Surrogate-model predictions

Q: What does estimated r2SCAN+rVV10 give for a lead(111)/Pt-terminated PtCoO₂(0001) (delafossite type) stack (remark: this method has passed no lab check, and failed one on pairs that react)?
A: The work of separation (WoS) is 3.54 J m⁻².

Q: What does estimated r2SCAN+rVV10 give for Fd-3m Ge(100) on P-3m1 CaZn2As2(10-11)?
A: The work of interfacial separation is 0.89 J m⁻².